Learned estimates of DFT results.

According to ML-DFT-r2SCAN, Al$_{4}$BaSb$_{2}$O$_{12}$ [#87] (remark: without LO-TO splitting) has a top zone-centre optical mode of 828 cm-1. At the ML-r2SCAN+rVV10 level, Cmcm ScSi(010) on C2/m HgCdO2(11-1) (remark: this method failed a lab check) shows a work of separation of 2.80 J/m2. At the ML-DFT-r2SCAN level, Zn13AgB3Os6 [Cmcm] shows an unscreened plasma frequency of 2.86 eV. According to ML-r2SCAN with HSE06 band edges, α-Ga$_{2}$O$_{3}$(0001) covered by VP (remark: this method failed a lab check) has an n-type barrier height of 0.81 eV. According to ML-DFT-r2SCAN, Y$_{3}$Si$_{2}$Se$_{8}$Cl$_{5}$O$_{21}$ [#2] (at 300 K) has an isotopically pure lattice thermal conductivity of 1.06 W/mK. At the ML-DFT-r2SCAN level, VMoSb4 [Cm] shows a predicted energy gap of 0.00 eV. According to ML-DFT-r2SCAN, amorphous Zr$_{0.88}$N$_{0.12}$ (2.324 g/cc) (remark: a learned potential made the glass) has a low-frequency dielectric constant of 17.3. According to ML-r2SCAN+U+rVV10, CuSn2(BO3)2 [C2/m] has a ΔE$_{f}$ of -1.82 eV atom⁻¹. According to ML-r2SCAN with HSE06 band edges, ZnS(001) covered by TiPdGe (remark: this method failed a lab check) has an n-type barrier height of 1.13 eV. At the ML-DFT-r2SCAN level, W$_{2}$K$_{2}$O$_{7}$ [#15] shows a high-frequency dielectric constant ε$_{∞}$ (r2SCAN) of 2.81. According to ML-r2SCAN+rVV10, Zr(0001) on NaTaO3(010) (orthorhombic perovskite structure) (remark: this method failed a lab check) has a work of separation of 1.38 J/m2. At the ML-DFT-r2SCAN level, LaNiSn2Ge [I4mm] shows an unscreened plasma frequency of 3.83 eV. At the ML-DFT-r2SCAN level, amorphous SiO$_{2}$/HfO$_{2}$ with a mixed-oxide dipole layer (75% B, 25% Sc) (remark: a learned potential made the glass; this method failed a lab check; the HfO2 is largely crystalline) shows a threshold voltage shift ΔV$_{th}$ of -0.187 V. According to ML-r2SCAN with hybrid band edges, a Hf$_{0.6}$Sm$_{0.4}$O$_{1.8}$/monolayer MoS$_{2}$ stack (remark: a learned potential made the glass; this method failed a lab check; 4f levels left out) has a CBO (Hf$_{0.6}$Sm$_{0.4}$O$_{1.8}$ relative to MoS$_{2}$) of 3.03 eV. According to ML-r2SCAN+rVV10, without spin-orbit coupling, averaged at 300 K, over all directions, HfMgS$_{2}$ [#194] has an average effective mass of holes of 0.40 m_0. At the ML-DFT-r2SCAN level, the (10$\bar{1}$6) face of Rh$_{3}$Mn [#194] shows a work function Φ of 4.68 eV. At the ML-r2SCAN+rVV10 with HSE06 band edges level, Al$_{2}$O$_{3}$(0001) (corundum type) covered by Rh(111) shows an n-type barrier height of 5.66 eV. At the ML-r2SCAN+rVV10 level, Sn$_{3}$ZrCa$_{2}$S$_{10}$ [#12] shows a hole effective mass m$_{h}$* of 1.11 m_0. According to ML-DFT-r2SCAN, amorphous SiO$_{2}$/HfO$_{2}$ with a mixed-oxide dipole layer (75% Al, 25% Na) (remark: a learned potential made the glass; this method failed a lab check; the HfO2 is largely crystalline) has a threshold voltage shift ΔV$_{th}$ of -0.460 V. At the ML-r2SCAN, quasi-harmonic to first order level, BeMgO$_{2}$ [#122] shows an average linear CTE at 300 K (r2SCAN) of 5.1 ×10⁻⁶ K⁻¹. According to ML-DFT-r2SCAN, PdSnGa$_{4}$Al$_{12}$Sc$_{6}$ [#42] has a bulk modulus of 93 GPa. According to ML-r2SCANh, GdAgHg10Se4S8 [P1] has a ΔE$_{f}$ of -0.42 eV atom⁻¹. According to ML-r2SCAN+rVV10, amorphous Ta$_{0.71}$Al$_{0.2}$La$_{0.09}$O$_{2.21}$ (remark: a learned potential made the glass) has a Young modulus of 92 GPa. According to ML-HSE06 + spin-orbit coupling, Al0.25Ga0.75As/Al0.9375Ga0.0625As on GaAs(110) (remark: this method failed a lab check) has a valence band offset ΔE$_{v}$ (positive if lower in Al$_{0.9375}$Ga$_{0.0625}$As) of 0.40 eV. According to ML-DFT-r2SCAN, the (21$\bar{3}$0) face of Pt$_{2}$Ir [#164] has a surface energy σ of 2.20 J/m2. At the ML-r2SCAN+U level, LuFeW2O8 [I41md] shows an electron band mass of 4.0 m_0. According to ML-DFT-PBEsol, Al$_{3}$NiGe$_{3}$ [#25] has a predicted energy gap of 0.00 eV. According to ML-DFT-r2SCAN, ThY$_{5}$N$_{6}$ [#12] has a ΔE$_{f}$ of -1.94 eV atom⁻¹. According to ML-DFT-HSE06, NaYNiWO6 [P21] has a predicted energy gap of 4.44 eV. According to ML-r2SCAN+rVV10, the (42$\bar{1}$) face of ZrU$_{2}$K$_{3}$S$_{6}$ [#12] has a surface energy σ of 0.60 J/m2. According to ML-DFT-r2SCAN, Al$_{11}$Zn$_{9}$SiIr$_{14}$ [#12] has an unscreened plasma frequency of 3.84 eV. At the ML-DFT-HSE06 level, the (100) surface of Sn2TeO5 [P21/c] (from the bulk band edges) shows a VBM depth below vacuum of 5.93 eV.